Rough figures, taken from calculations and perturbed at random.

[approximate r²SCAN] The energy relative to the main interface site (in place of Ge, in the second atomic layer of Si0.5Ge0.5) for thallium substituted for germanium or silicon at the interface of Si0.5Ge0.5 grown on Si(001) (1.69×10¹⁴ atoms/cm²) (remark: the alloy is an ordered stand-in) is about 0.06 eV.
For Tl in place of Ge or Si at the interface of Si on Si0.75Ge0.25(001) (1.66×10¹⁴ per cm²) (remark: the alloy is an ordered stand-in), we find the approximate r²SCAN energy relative to the main interface site (in place of Ge, in the second atomic layer of Si0.75Ge0.25) to be about 0.06 eV.
Going by approximate r²SCAN, the energy relative to the main interface site (in place of In, in the fourth atomic layer of In0.5Ga0.5As) for an interfacial Zn impurity occupying the Al, Ga or In site in the In0.5Al0.5As-on-In0.5Ga0.5As(001) heterostructure (1.44×10¹⁴ atoms/cm²) should be 0.1 eV.
We report the approximate HSE energy relative to the main interface site (as an interstitial, in the interior of Si0.75Ge0.25) for Cl_i at the Si/Si0.75Ge0.25(001) heterointerface (1.66×10¹⁴ atoms/cm²) (remark: the alloy is an ordered stand-in) as 0.1 eV.
Property: energy relative to the main interface site (in place of P, in the interior of In0.5Ga0.5P); system: Bi in place of P at the interface of In0.5Al0.5P on In0.5Ga0.5P(001) (1.55×10¹⁴ per cm²); approximate HSE value: about -0.03 eV.
Result for the GaAs/Ge(110) heterojunction with B replacing an interfacial Ge atom (1.46×10¹⁴ atoms/cm²), approximate HSE level, energy relative to the main interface site (in place of Ge, in the interior of Ge): -0.05 eV.
The approximate r²SCAN prediction for the energy relative to the main interface site (in place of Ga, in the interior of In0.5Ga0.5As) of Zn substituting for Ga or In at the In0.5Ga0.5As/InP(001) interface (1.43×10¹⁴ atoms/cm²) is 0.03 eV.
